## monoclinic GaSiO2N in C2/m
ML-DFT (r2SCAN) results
ε_∞: 3.64